Predictions of a model fitted to DFT for real and hypothetical materials (not calculations).

We ran ML-r2SCAN on Tl solute in Ag at 500 K and found that its grain boundary segregation free energy is -0.26 eV. When Sn solute in Mo at 850 K is calculated with ML-r2SCAN, the grain boundary segregation free energy is -0.89 eV. We ran ML-r2SCAN on K solute in Ti at 900 K and found that its grain boundary segregation free energy is -0.48 eV. When Ru solute in Al at 550 K is calculated with ML-r2SCAN, the grain boundary segregation free energy is -0.48 eV. We ran ML-r2SCAN on Sc solute in Al at 900 K and found that its grain boundary segregation free energy is -0.36 eV. We ran ML-r2SCAN on Y solute in Al at 450 K and found that its grain boundary segregation free energy is -0.95 eV. When Cl in hcp Co at 700 K is calculated with ML-r2SCAN, the grain boundary segregation free energy is -1.10 eV. We ran ML-r2SCAN on H in Al at 500 K and found that its grain boundary segregation free energy is -0.20 eV. When Hg solute in Cu at 450 K is calculated with ML-r2SCAN, the grain boundary segregation free energy is -0.54 eV. We ran ML-r2SCAN on Al in Pt at 900 K and found that its grain boundary segregation free energy is 0.01 eV. When Mg in Cu at 900 K is calculated with ML-r2SCAN, the grain boundary segregation free energy is -0.44 eV. We ran ML-r2SCAN on S solute in Cu at 500 K and found that its grain boundary segregation free energy is -1.00 eV. We ran ML-r2SCAN on Na solute in Rh at 650 K and found that its grain boundary segregation free energy is -0.74 eV. We ran ML-r2SCAN on V solute in Al at 750 K and found that its grain boundary segregation free energy is -0.22 eV. We ran ML-r2SCAN on Tl in Ru at 400 K and found that its grain boundary segregation free energy is -0.99 eV. When Pd solute in Ta at 800 K is calculated with ML-r2SCAN, the grain boundary segregation free energy is -0.51 eV. When As in Ta at 400 K is calculated with ML-r2SCAN, the grain boundary segregation free energy is -1.41 eV. We ran ML-r2SCAN on Tl solute in Au at 550 K and found that its grain boundary segregation free energy is -0.39 eV. When I solute in Ru at 800 K is calculated with ML-r2SCAN, the grain boundary segregation free energy is -1.41 eV. When Ga solute in Ti at 450 K is calculated with ML-r2SCAN, the grain boundary segregation free energy is -0.24 eV. When Zn solute in Ir at 850 K is calculated with ML-r2SCAN, the grain boundary segregation free energy is -0.30 eV. We ran ML-r2SCAN on Rh solute in Cu at 650 K and found that its grain boundary segregation free energy is -0.13 eV. We ran ML-r2SCAN on O solute in W at 750 K and found that its grain boundary segregation free energy is -3.14 eV.